W2SiSe6 (Pmma), temperature: 300 by ML-r²SCAN+rVV10 -> isotopically pure average lattice thermal conductivity at room temperature (r2SCAN, BTE) 25.7 W/(m K)
BaGeO3/AgTa0.25Nb0.75O3 on SrTiO3(001) by an ML model of a dielectric-dependent hybrid+SOC (remark: this method failed a lab check) -> CBM of the second layer relative to the first layer 1.12 eV
GaN(0001̄) contacted by NiSb₂ by ML-r²SCAN with HSE06 band edges (remark: this method failed a lab check) -> electron barrier height 1.23 eV
cubic Pt(111)/cubic Mg₂Ge(111) interface by ML-r²SCAN+rVV10 with HSE06 band edges (remark: this method failed a lab check) -> electron barrier height 0.09 eV
Sc2MoO6 (P42/mnm), (110) surface, from the bulk band edges by ML-HSE06 -> ionization potential (IP) 8.06 eV
hexagonal Nd(0001)/rhombohedral BiAlO₃(112̄0) interface by ML-r²SCAN+rVV10 with HSE06 band edges (remark: this method failed a lab check; 4f levels left out) -> electron barrier height 0.55 eV
a-SiO₂/(Po,P)Ox/a-HfO₂ (Po:P = 75:25 in the interlayer) by ML-r2SCAN (remark: a learned potential made the glass; this method failed a lab check; the HfO2 is largely crystalline) -> shift in threshold voltage -0.980 V
amorphous Mg38Al37Ta25 oxide by ML-r2SCAN (remark: a learned potential made the glass) -> predicted electronic gap counting tail states 4.00 eV
CdTe(110) contacted by LaGe by ML-r²SCAN with HSE06 band edges (remark: this method failed a lab check) -> electron barrier height -0.15 eV
GaN(101̄0) contacted by ErSb by ML-r2SCAN -> interface energy E_int 0.66 J m-2
Al₂TeS₂ (I4₁md, tetragonal) by ML-r²SCAN+rVV10 -> modulus of elasticity in shear 24.9 GPa
MgHAsO₃·H₂O(001) surface (Cc, monoclinic) by ML-r²SCAN+U+rVV10 -> ionization potential (IP) 6.85 eV
rhombohedral RbIO₃(112̄0)/cubic Mg₂Si(111) junction by ML-r²SCAN+rVV10 with HSE06 band edges -> VBM of the film relative to the substrate -3.29 eV
Zn₃IrAu₂SnGe₂ (Imm2, orthorhombic) by ML-r2SCAN -> modulus of elasticity in shear 27.2 GPa
Si(001) contacted by Rh₂P by ML-r²SCAN with HSE06 band edges (remark: this method failed a lab check) -> electron barrier height 0.49 eV
SrCaSi (F-43m), P on Si's site, in the growth that favours it most by ML-r²SCAN with HSE06 band edges (remark: further charges may be stable) -> formation energy (EF = Eg/2) -0.13 eV
MgMn₂MoO₆ (R3̄m, rhombohedral) by ML-r²SCAN+U -> modulus of elasticity in shear 58 GPa
interface between Re(0001) and V-terminated A15-type V₃Si(001) by ML-r²SCAN+rVV10 (remark: this method failed a lab check) -> work of separation 4.87 J m-2
amorphous HfO₂ covered by BaNb, interfacial oxygen 4.5 nm⁻² by ML-r2SCAN (remark: a learned potential made the glass; this method failed a lab check) -> effective work function 3.24 eV
Mg3CoO4 (P2/m) by ML-r²SCAN+U -> modulus of elasticity in shear 117 GPa
HfO₂ (hafnia) (P4₂/nmc, tetragonal), (118)-oriented surface, from the bulk band edges by ML-HSE06 -> ionization potential (IP) 8.29 eV
Ra₂MgF₆ (I4/mmm, tetragonal) by ML-HSE06 -> predicted Eg 8.77 eV
AgSb₅O₁₃ (Cmcm, orthorhombic) by ML-HSE06 -> ion-clamped dielectric constant 3.65
Hg₃Al₃GaAs₄Te₃ (R3, rhombohedral) by ML-G0W0 with spin-orbit coupling -> predicted Eg 1.09 eV